non-crystalline Si:H (49 at.% H, mass density 1.691 g cm⁻³)
functional: ML-DFT (r2SCAN)
remark: a learned potential made the glass
ε_s: 8.0